Output of a DFT surrogate for known or invented materials.

CrH2F2 [C2/m] was studied in ML-r2SCAN+U, where its shear modulus equals 14.5 GPa.
Within ML-r2SCAN with HSE06's shift, amorphous Si29Ta28Hf26Ti17 oxide (remark: a learned potential made the glass; this method failed a lab check) is found to have an estimated optical band gap E_g from the Tauc plot of 4.53 eV.
Within ML-r2SCAN+rVV10, monoclinic ordered Cs₀.₅K₀.₅Ba₂GaO₄ [P2₁/c] is found to have a compression modulus of 67 GPa.
Within ML-DFT (r2SCAN), the orthorhombic HfPt₃₁S₃₂ (110) surface [Imm2] is found to have a WF of 5.49 eV.
Within ML-DFT (r2SCAN), glassy HfAsTeSe (atomic ratio Hf:As:Te:Se = 20:13:23:44) (remark: a learned potential made the glass) is found to have a low-frequency dielectric constant of 18.3.
Ni_{Ge} in monoclinic HgAg₂GeTe₂S₂ [C2] was studied in ML-hybrid DFT (HSE06) (remark: further charges may be stable), where its acceptor ionization energy (0/-1) equals 0.22 eV.
Within ML-r2SCAN+rVV10, monoclinic CdSr₃Na₄S₂O₄ [P2₁/c] is found to have a heat of formation of -2.01 eV atom⁻¹.
Within ML-r2SCAN with HSE06's shift, amorphous Al64Pb36 oxide (remark: a learned potential made the glass; this method failed a lab check) is found to have an estimated optical band gap E_g from the Tauc plot of 3.58 eV.